{"compound": "hexagonal PtSn", "space_group": "P6_3/mmc, No. 194", "system": "platinum–tin anti-site defect pair, charge: 0", "method": "ML-DFT-r2SCAN", "formation energy of a close antisite pair [eV]": 3.0}
{"compound": "Sc7V3Cr6Ni20C5", "space_group": "C2", "method": "ML-DFT-r2SCAN", "bulk elastic modulus [GPa]": 170}
{"compound": "1L-BiOCl in contact with Tl(10-10)", "method": "ML-r2SCAN+rVV10 with HSE06 band edges", "remark": "this method failed a lab check", "n-type Schottky barrier height [eV]": -0.4}
{"compound": "amorphous Si59Zr26Ti15 oxynitride with 22% N", "method": "ML-r2SCAN+rVV10", "remark": "a learned potential made the glass", "mass density ρ_m [g/cm^3]": 3.5}
{"compound": "orthorhombic Ca2NiGaO5 (110) surface", "space_group": "Ima2, No. 46", "system": "from the bulk band edges", "method": "ML-r2SCAN+U", "E_vac − E_VBM [eV]": 4.3}
{"compound": "HfNi5Ge", "space_group": "P4/mmm", "method": "ML-DFT-r2SCAN", "predicted band gap E_g [eV]": 0.0}
{"compound": "(Gd,W)O_x-inserted amorphous SiO2/HfO2 (inserted cations: 50% Gd, 50% W)", "method": "ML-DFT-r2SCAN", "remark": "a learned potential made the glass; this method failed a lab check; the HfO2 is largely crystalline", "threshold voltage shift ΔV_th [V]": -0.25}
{"compound": "Al in the W matrix (T = 650 K)", "method": "ML-DFT-r2SCAN", "free energy of solute segregation to grain boundaries [eV]": -0.6}
{"compound": "Cd2Lu2O5", "space_group": "C2/m", "method": "ML-DFT-r2SCAN", "ε(0)": 16}
{"compound": "WSe2(0001) contacted by Sc2C(01-11)", "method": "ML-r2SCAN+rVV10 with HSE06 band edges", "remark": "this method failed a lab check", "n-type Schottky barrier height [eV]": 0.4}
{"compound": "monoclinic BaFe2O6", "space_group": "C2/m, No. 12", "method": "ML-r2SCAN+U", "formation energy from the elements [eV/atom]": -1.6}
{"compound": "In0.75Ga0.25As0.875P0.125/InAs0.125P0.875 heterostructure on a (001) InP substrate", "method": "ML-HSE06 + SOC", "remark": "this method failed a lab check", "conduction-band offset (InAs0.125P0.875 minus In0.75Ga0.25As0.875P0.125) [eV]": 0.3}